Estimated by a model fitted to DFT

Task: estimate the ML-estimated r²SCAN+rVV10 result for monoclinic bismuth oxide (10-1) on top of tetragonal strontium orthotitanate (001).
Answer: interface separation energy 0.58 J/m2

Q: What does ML-estimated r²SCAN+rVV10 give for Co2Si-type dinickel germanide (100) on top of rhombohedral barium hexafluorogermanate (10-10) (remark: this method failed a lab check: work of separation)?
A: The interface separation energy is 0.48 J/m2.

Task: estimate the ML-estimated r²SCAN+rVV10 result for rhombohedral KDyS2(10-14) on top of half-Heusler niobium iron antimonide (110).
Answer: interface separation energy 1.15 J/m2

Task: estimate the ML-estimated r²SCAN+rVV10 result for tetragonal BaNb7O9(001) on top of cubic gallium antimonide (100) (remark: this method failed a lab check: work of separation).
Answer: interface separation energy 1.12 J/m2

Task: estimate the ML-estimated r²SCAN+rVV10 result for face-centered cubic gold(100) on top of cubic ZrRh3(110).
Answer: interface separation energy 3.53 J/m2

Q: What does ML-estimated r²SCAN+rVV10 give for P42/mnm TiO2(110) on Pnma BaH2(001)?
A: The interface separation energy is 0.97 J/m2.

Q: What does ML-estimated r²SCAN+rVV10 give for orthorhombic zinc germanium nitride (100) on top of rhombohedral magnesium cyanamide (01-12)?
A: The interface separation energy is 1.59 J/m2.

Task: estimate the ML-estimated r²SCAN+rVV10 result for hexagonal chromium aluminum carbide (10-10) on top of B1 thorium monoselenide (100).
Answer: interface separation energy 1.49 J/m2